Estimates, from a fitted model

Each compound, then its ML-estimated ionization potential [eV]
Na2Nb2Zn3O9 | 6.36
Zn1.31Sn0.69N2 | 5.70
Ga0.7Si0.3 | 5.05
V3S8 | 5.67
GaLiCaN2 | 3.75
Ga1.01AgSe2 | 6.27